Estimated by a model fitted to DFT

| crystal | system | method | binding energy of the complex formed via Te_O(0) + Cu_i(+1) → Te_O–Cu_i(+1) [eV] |
|---|---|---|---|
| monoclinic HfO2 | Te in place of one O atom paired with a Cu atom at an interstitial site | surrogate HSE06 | 0.76 |